ML estimates for materials that may not exist (not first-principles results):

compound & theory & remark & work of interfacial separation per unit area [J m-2] \\
\hline
NiAl(110) on BaWO4(101) (scheelite structure) & ML-r2SCAN+rVV10 & this method failed a lab check & 0.6 \\
CoAl(110)/PbO(001) stack & ML-r2SCAN+rVV10 & this method failed a lab check & 0.7 \\
CuPd(110)/Si-ended Ti$_3$SiC$_2$(0001) stack & ML-r2SCAN+rVV10 & this method failed a lab check & 3.9 \\
Ga(010)/ZnWO$_4$(010) stack & ML-r2SCAN+rVV10 & this method failed a lab check & 0.6 \\